A fitted model's guesses for materials that may not exist (not calculations):

ML-r2SCAN meta-GGA run on Li10Ti2SiH7Ru3 (P1) finished: saturation magnetisation μ_0M_s = 0.011 T
ML-r2SCAN meta-GGA run on Ga3ZnAl6Mn2Zr12 (Pmmm) finished: saturation magnetisation μ_0M_s = 0.002 T